Estimates, from a fitted model

# ML-estimated fundamental band gap [eV]; ML-estimated modulus of compression [GPa]; ML-estimated Debye temperature Θ_D [K]; ML-estimated maximum zone-centre phonon frequency [cm^-1]; ML-estimated shear modulus [gigapascals]
MgCd2Te3 = 2.16 39.5 165 250 13
Nb$_{3}$FeIrO$_{11}$ = 1.37 212 472 880 76
HSn2N3 = 2.03 113 428 1800 67
In$_{2}$H$_{5}$C$_{3}$Cl$_{2}$F$_{9}$ = 5.12 11.6 184 2500 5.6
Ba$_{2}$AsP$_{0.1}$Sb$_{0.9}$Se$_{5}$ = 1.38 30.7 184 320 16
Pnma Sr$_{3}$AlClO$_{4}$ = 5.79 81 391 770 46
SnTe0.87Se0.05S0.05I0.03 = 0.35 35.6 186 120 19
LaMg$_{3}$Cd$_{3}$Ge$_{3}$P$_{9}$ = 1.49 66 323 400 33
Pnma Na$_{2}$Gd$_{2}$As$_{2}$Se$_{9}$ = 1.58 30.9 194 280 14
AsPd$_{6}$S$_{5}$Cl = 1.15 94 235 440 26
Gd0.9Y0.1ScO3 = 5.87 177 524 670 90
NaHgPSe$_{4}$ = 2.33 23.8 154 440 10
Ca$_{0.98}$Ni$_{0.02}$Cu$_{3}$Ti$_{4}$O$_{12}$ = 1.60 214 636 760 110
Bi4Ge3Te12 = 0.15 36.4 159 180 18
Li3Tl2Ga9Te18 = 1.28 27.1 174 330 14
GaCoBO$_{4}$ = 3.61 183 625 1200 90
KRhBr$_{3}$ = 1.59 19.5 145 240 7.9
P6$_{3}$mc Cd$_{0.05}$Zn$_{0.95}$O = 3.07 138 413 570 42
CsLaSiTe$_{4}$ = 1.89 16.0 131 350 9
Tb$_{2}$Si$_{2}$O$_{6.58}$S$_{0.42}$ = 5.26 146 474 1100 62
As$_{2}$Rh$_{0.9}$Zn$_{0.1}$ = 0.86 149 377 310 77
Ga$_{0.08}$In$_{0.92}$P = 1.46 69 310 340 34
P-43m LiAg$_{3}$TiS$_{4}$ = 2.08 40.6 211 440 13
RbTa$_{3}$Bi$_{4}$O$_{14}$ = 3.47 93 318 880 57